Estimates for ideal, clean interfaces

Hf₂Ge (112)/Hf₂S (0001) by estimated r2SCAN+rVV10 => work of separation 3.6 J/m^2
rhombohedral GeTe (11-20)/Ba₂PbO₄ (110) by estimated r2SCAN+rVV10 => work of separation 1 J/m^2
MgAu (100)/Nb (110) by estimated r2SCAN+rVV10 => work of separation 3.2 J/m^2
fcc Co (111)/Ti₃Al (0001) by estimated r2SCAN+rVV10 => work of separation 4.8 J/m^2
YPt₃ (111)/ZnAl₂O₄ (111) by estimated r2SCAN+rVV10 (remark: this method failed a lab check: work of separation) => work of separation 3.1 J/m^2
Cr₃C (001)/Tl (10-11) by estimated r2SCAN+rVV10 => work of separation 2 J/m^2
Ta₄AlC₃ (0001)/HfIr₃ (100) by estimated r2SCAN+rVV10 => work of separation 6.8 J/m^2
P-4m2 CdZnTe2(001) [zincblende (100)] on R3m CsGeI3(11-20) by estimated r2SCAN+rVV10 => work of separation 0.2 J/m^2
Cu (100)/CaTiO₃ (010) by estimated r2SCAN+rVV10 (remark: this method failed a lab check: work of separation) => work of separation 1.2 J/m^2
Fm-3m Cu(100) on P6/mmm CoSn(10-10) by estimated r2SCAN+rVV10 => work of separation 3 J/m^2
tetragonal YSi₂ (001)/fcc Co (111) by estimated r2SCAN+rVV10 => work of separation 3.4 J/m^2
PrB₆ (111)/hexagonal La (0001) by estimated r2SCAN+rVV10 => work of separation 2.2 J/m^2